Machine-learning estimates, not calculations

tetragonal diplatinum silicide (112)/tetragonal TaNi2(001) junction
functional: ML-r2SCAN+rVV10
work of separation: 3.8 J/m²

monoclinic niobium diarsenide (10-1)/tetragonal zinc diphosphide (001) junction
functional: ML-r2SCAN+rVV10
remark: this method failed a lab check: work of separation
work of separation: 0.8 J/m²

tetragonal CoPt(101)/monoclinic tantalum diantimonide (20-1) junction
functional: ML-r2SCAN+rVV10
work of separation: 2.4 J/m²

hexagonal nickel antimonide (10-10)/cubic boron nitride (100) junction
functional: ML-r2SCAN+rVV10
remark: this method failed a lab check: work of separation
work of separation: 0.8 J/m²

P-6m2 NbN(10-10) on R-3m KErS2(0001)
functional: ML-r2SCAN+rVV10
remark: this method failed a lab check: work of separation
work of separation: 0.4 J/m²

Pm-3m NdB6(111) on Fm-3m MgO(100)
functional: ML-r2SCAN+rVV10
remark: this method failed a lab check: work of separation
work of separation: 0.7 J/m²

cubic neodymium nitride (100)/tetragonal calcium tungstate (001) junction
functional: ML-r2SCAN+rVV10
work of separation: 1.1 J/m²

tetragonal NbIr(100)/tetragonal Ba2ZnN2(101) junction
functional: ML-r2SCAN+rVV10
remark: this method failed a lab check: work of separation
work of separation: 1.9 J/m²

P4/nmm SrHBr(001) on P21/c Ba2TiO4(10-1)
functional: ML-r2SCAN+rVV10
work of separation: 0.6 J/m²

zinc(0001) in contact with strontium fluoride (111)
functional: ML-r2SCAN+rVV10
remark: this method failed a lab check: a work of adhesion's change between two substrates
work of separation: 0.3 J/m²

hexagonal holmium(0001)/tetragonal copper aluminum disulfide (101) junction
functional: ML-r2SCAN+rVV10
remark: this method failed a lab check: work of separation
work of separation: 2.3 J/m²

platinum(111) in contact with MgB-terminated magnesium diboride (10−14)
functional: ML-r2SCAN+rVV10
remark: this method has passed no lab check, and failed one on pairs that react
work of separation: 3.8 J/m²